Surrogate-model predictions for known or invented materials (not simulated directly)

compound; symmetry; case; theory; E_vac − E_VBM [eV]
Ca2SnSbAs; P21/m, no. 11; (10-1) surface, from the bulk band edges; ML-DFT-HSE06; 3.93